Estimated by a model fitted to DFT

LaN (100) with a SrCO3 (101) overlayer
functional: ML-estimated r2SCAN+rVV10
work of separation: 0.69 J m⁻²